Every entry in this file is a machine-learned estimate of what the listed functional would return, not a calculated or measured result. Some random noise has been added.

The ML-predicted r2SCAN meta-GGA value of the segregation energy (best interface site versus semiconductor bulk, negative values favour pile-up) for the NiSi (MnP type)/Ge(110) interface with a substitutional arsenic atom (remark: an idealized interface) is -0.69 eV.
For the relaxed work of adhesion of the Zn(0001)/C-terminated tungsten carbide-structured WC(0001) junction incorporating oxygen at 9.8 atoms per nm² (remark: not checked against measurements), ML-predicted r2SCAN meta-GGA yields 2.1 J/m2.
For HfSi2 on Ge(100) with substitutional gallium on the Ge site at the interface (remark: an idealized interface), the ML-predicted r2SCAN meta-GGA segregation energy (best interface site versus semiconductor bulk, negative values favour pile-up) is -0.2 eV.
If you need the interface segregation energy (lowest-energy interface site minus semiconductor bulk site) for one iron atom in an interstitial position in the interfacial region of PtGa2/SiGe(110) (remark: an idealized interface), ML-predicted r2SCAN meta-GGA gives -2.3 eV.
Result for Al at an interstitial site neighboring a Sn substitutional on B in zinc blende BN, ML-predicted HSE06 hybrid DFT level, binding energy (positive if they attract) (between neutral defects): 0.1 eV.
Turning to a complex of one vacancy and two As and two B on adjoining lattice sites in Si, the ML-predicted HSE06 hybrid DFT total complex binding energy (summed formation energies of the neutral constituents minus that of the neutral cluster) amounts to 5.1 eV.
ML-predicted r2SCAN meta-GGA predicts the interfacial work of separation for RuAl(110) bonded to orthorhombic perovskite-structured SrHfO3(001) with a sheet density of 9.6e14 nitrogen atoms per cm² in between (remark: not checked against measurements) to be 1.1 J/m2.
Checked the ML-predicted r2SCAN meta-GGA interface segregation energy (lowest-energy interface site minus semiconductor bulk site) for gallium at a site normally held by Si at the buried interface of Rh2Si-covered Si(110) (remark: an idealized interface) and got -1.2 eV.
